Estimates, from a fitted model

For each compound: ML-estimated elastic constant C44 [gigapascals]; ML-estimated Young's modulus [GPa]; ML-estimated bulk modulus B [GPa]; ML-estimated Debye temperature [K]
Co0.06Au0.94 (Fm-3m, No. 225) 40 80 170 164
Zn0.74Fe0.18Mg0.08Al1.96Lu0.04O4 140 260 210 734
PrFePt4 72 190 180 261
Ta0.9Nb0.1N (Fm-3m, No. 225) 100 410 330 381
LaO 54 170 130 357
GdS0.9999Se0.0101O0.015 33 120 100 266
RbLaCl4 9 28 26 202
Dy2Pb2O7 72 190 170 374
NdGd12 22 53 37 173
YCu2.1Si9.9 63 160 100 518
Yb5NiPb3 (P63/mcm, No. 193) 26 60 51 154
Pt0.98S0.02 70 150 290 226
KCd2F5 18 56 52 286
Al0.74Sc0.26N 110 250 170 796
FTe3 (Fm-3m, No. 225) 17 36 28 163
Ga0.97Al0.03AsO4 29 57 39 332